# Predictions of a model fitted to DFT for real and hypothetical materials (not first-principles results)

- PtGa3O6H2 (space group P-3m1): ML-DFT (r2SCAN) predicted VBM–CBM gap 0.00 eV
- a-Zn0.6W0.3In0.1O1.65: ML-r²SCAN+rVV10 (remark: a learned potential made the glass) elastic modulus 64 GPa